crystal, symmetry, theory, remark, result
"a-Ag-Se-Sc-S (40 at.% Se, 8 at.% Sc and 4 at.% S, balance Ag)", -, ML-r²SCAN with HSE06's shift, a learned potential made the glass; this method failed a lab check, estimated band gap energy by the Tauc method 1.38 eV
monoclinic Na₃Ta₈Se₁₂, "C2/m, no. 12", ML-r²SCAN, -, formation energy per atom -0.99 eV atom⁻¹
"junction between InGaAs (In content 12.5%) and In₀.₁₂₅Ga₀.₈₇₅As₀.₈₁₂₅Sb₀.₁₈₇₅, strained to GaAs (110)", -, ML-HSE06 + SOC, this method failed a lab check, valence band step from the second layer to the first layer -0.31 eV
monoclinic CoTi₆TaO₁₆, "P2, no. 3", ML-r²SCAN+U, -, formation energy per atom -3.09 eV atom⁻¹